## amorphous SiO₂/HfO₂ stack with an oxide layer whose cations are 75% barium and 25% thallium
ML-r²SCAN results
remark: a learned potential made the glass; this method failed a lab check; the HfO2 is largely crystalline
threshold shift: -1.325 V